Estimates from a network trained on simulations for real and hypothetical materials (not simulated directly)

the a-SiO2/a-HfO2 interface with B–Cs oxide interlayer (cation ratio 50:50, total cation dose 3.6×10¹⁴ cm⁻²) was studied in ML-DFT (r2SCAN) (remark: a learned potential made the glass; this method failed a lab check; the HfO2 is largely crystalline), where its threshold voltage shift ΔVth equals -1.485 V.
Within ML-DFT (r2SCAN), an amorphous SiO2/HfO2 gate stack with 75% Dy–25% C oxide dipole layer (remark: a learned potential made the glass; this method failed a lab check; the HfO2 is largely crystalline) is found to have a threshold voltage shift ΔVth of -0.379 V.
Within ML-DFT (r2SCAN), amorphous SiO2/HfO2 with an oxide layer of 75% Mo and 25% Lu (remark: a learned potential made the glass; this method failed a lab check; the HfO2 is largely crystalline) is found to have a threshold voltage shift ΔVth of -0.166 V.
Within ML-DFT (r2SCAN), an amorphous SiO2/HfO2 gate stack with 75% Sr–25% Ho oxide dipole layer (remark: a learned potential made the glass; this method failed a lab check; the HfO2 is largely crystalline) is found to have a threshold voltage shift ΔVth of -0.992 V.
an amorphous SiO2/HfO2 gate stack with 50% Ce–50% Ge oxide dipole layer was studied in ML-DFT (r2SCAN) (remark: a learned potential made the glass; this method failed a lab check; the HfO2 is largely crystalline), where its threshold voltage shift ΔVth equals -0.401 V.
Within ML-DFT (r2SCAN), the a-SiO2/a-HfO2 interface with B–Ca oxide interlayer (cation ratio 50:50, total cation dose 10.9×10¹⁴ cm⁻²) (remark: a learned potential made the glass; this method failed a lab check; the HfO2 is largely crystalline) is found to have a threshold voltage shift ΔVth of -0.605 V.
Within ML-DFT (r2SCAN), an amorphous SiO2/HfO2 gate stack with 75% Yb–25% Rb oxide dipole layer (remark: a learned potential made the glass; this method failed a lab check; the HfO2 is largely crystalline) is found to have a threshold voltage shift ΔVth of -0.760 V.
Within ML-DFT (r2SCAN), amorphous SiO2/HfO2 with an oxide layer of 75% Sc and 25% Ta (remark: a learned potential made the glass; this method failed a lab check; the HfO2 is largely crystalline) is found to have a threshold voltage shift ΔVth of -0.100 V.
an amorphous SiO2/HfO2 stack with a layer of tellurium oxide was studied in ML-DFT (r2SCAN) (remark: a learned potential made the glass; this method failed a lab check; the HfO2 is largely crystalline), where its threshold voltage shift ΔVth equals -0.913 V.
an amorphous SiO2/HfO2 gate stack with 75% Ca–25% Sn oxide dipole layer was studied in ML-DFT (r2SCAN) (remark: a learned potential made the glass; this method failed a lab check; the HfO2 is largely crystalline), where its threshold voltage shift ΔVth equals -0.691 V.
Within ML-DFT (r2SCAN), amorphous SiO2/HfO2 with an oxide layer of 75% Tb and 25% Ca (remark: a learned potential made the glass; this method failed a lab check; the HfO2 is largely crystalline) is found to have a threshold voltage shift ΔVth of -0.559 V.
an amorphous SiO2/HfO2 gate stack with 75% V–25% Ce oxide dipole layer was studied in ML-DFT (r2SCAN) (remark: a learned potential made the glass; this method failed a lab check; the HfO2 is largely crystalline), where its threshold voltage shift ΔVth equals -0.356 V.
Within ML-DFT (r2SCAN), an amorphous SiO2/HfO2 gate stack with 50% Pb–50% V oxide dipole layer (remark: a learned potential made the glass; this method failed a lab check; the HfO2 is largely crystalline) is found to have a threshold voltage shift ΔVth of -0.565 V.
the a-SiO2/a-HfO2 interface with In–Nb oxide interlayer (cation ratio 50:50, total cation dose 10.9×10¹⁴ cm⁻²) was studied in ML-DFT (r2SCAN) (remark: a learned potential made the glass; this method failed a lab check; the HfO2 is largely crystalline), where its threshold voltage shift ΔVth equals -0.139 V.
Within ML-DFT (r2SCAN), an amorphous SiO2/HfO2 gate stack with 50% Be–50% Li oxide dipole layer (remark: a learned potential made the glass; this method failed a lab check; the HfO2 is largely crystalline) is found to have a threshold voltage shift ΔVth of -0.450 V.
Within ML-DFT (r2SCAN), an amorphous SiO2/HfO2 gate stack with 75% Li–25% Nb oxide dipole layer (remark: a learned potential made the glass; this method failed a lab check; the HfO2 is largely crystalline) is found to have a threshold voltage shift ΔVth of -0.805 V.